Surrogate-model predictions

crystal	theory	interfacial work of separation [J m⁻²]
Li2O (111) [Fm-3m]/AlAs (110) [F-43m]	ML-estimated r2SCAN+rVV10	0.31